Neural-network predictions (not first-principles results)

ML-r2SCAN+rVV10 predicts that BiO6Se3Y3Zr2 (P321) (remark: without LO-TO splitting) has a highest optical phonon frequency at Γ of 639 cm^-1.